Surrogate-model predictions

{"formula": "bixbyite In2O3", "sg": "Ia-3, #206", "case": "O interstitial neighboring Fe in an interstitial position", "xc": "ML-predicted HSE06", "binding energy (positive if they attract) (Fermi level at the host's own trapped hole's level) [eV]": -1.16}
{"formula": "α-quartz SiO2", "case": "antisite Si on the O sublattice neighboring substitutional S on the O site", "xc": "ML-estimated HSE06", "binding energy (positive if they attract) (S_O(0) + Si_O(0) → S_O–Si_O(0)) [eV]": 1.07}
{"formula": "tetragonal ZrO2", "case": "interstitial Sn (Sn_i) diffusion, q=0", "xc": "surrogate r2SCAN", "migration barrier [eV]": 1.34}
{"formula": "ZnO", "case": "Mn in an interstitial position neighboring substitutional Te on the O site", "xc": "surrogate HSE06", "binding energy (positive if they attract) (Te_O(0) + Mn_i(0) → Te_O–Mn_i(0)) [eV]": 0.2}
{"formula": "zinc-blende SiC", "case": "substitutional P on the C site neighboring substitutional Ge on the Si site", "xc": "ML-estimated HSE06", "binding energy (positive if they attract) (Fermi level at the valence band's top) [eV]": -0.05}
{"formula": "GaN", "case": "interstitial Ru (Ru_i) diffusion, q=+4", "xc": "ML-predicted r2SCAN", "migration barrier [eV]": 2.32}
{"formula": "β-Si3N4", "sg": "P63/m", "case": "As on N's site next to Zn on Si's site", "xc": "surrogate HSE06", "remark": "shallow levels aren't counted", "transition level below conduction band (-1/-2) [eV]": 2.61}
{"formula": "monoclinic HfO2", "case": "substitutional W on the Hf site neighboring substitutional Na on the Hf site", "xc": "ML-HSE06", "remark": "shallow levels aren't counted", "transition level above valence band (-1/-2) [eV]": 3.6}
{"formula": "rhombohedral AlLaO3", "case": "interstitial Cr (Cr_i) diffusion, q=0", "xc": "ML-r2SCAN", "migration barrier [eV]": 1.61}
{"formula": "GaAs", "case": "H in an interstitial position neighboring substitutional Na on the Ga site", "xc": "ML-estimated HSE06", "binding energy (positive if they attract) (Na_Ga(-2) + H_i(+1) → Na_Ga–H_i(-1)) [eV]": 1.3}
{"formula": "β-Ga2O3", "sg": "C2/m, #12", "case": "Li in an interstitial position neighboring H in an interstitial position", "xc": "ML-predicted HSE06", "binding energy (positive if they attract) (H_i(+1) + Li_i(+1) + 2 e⁻ → H_i–Li_i(0)) [eV]": 0.03}
{"formula": "anatase (TiO2)", "case": "antisite Ti on the O sublattice neighboring substitutional K on the Ti site", "xc": "ML-estimated HSE06", "remark": "shallow levels aren't counted", "transition level above valence band (-1/-2) [eV]": 3.63}
{"formula": "theta-Al2O3", "sg": "C2/m", "case": "Be on Al's site next to interstitial C", "xc": "ML-predicted HSE06", "binding energy (positive if they attract) (between neutral defects) [eV]": 3.59}
{"formula": "ZnSe", "case": "interstitial C (C_i) diffusion, q=-1", "xc": "ML-estimated r2SCAN", "migration barrier [eV]": 0.89}
{"formula": "2H-WSe2", "sg": "P63/mmc", "case": "As on Se's site next to P on Se's site", "xc": "ML-predicted HSE06", "binding energy (positive if they attract) (As_Se(0) + P_Se(-1) → As_Se–P_Se(-1)) [eV]": 0.1}
{"formula": "GaSb", "case": "substitutional Li on the Ga site neighboring antisite Ga on the Sb sublattice", "xc": "ML-predicted HSE06", "binding energy (positive if they attract) (between neutral defects) [eV]": 0.52}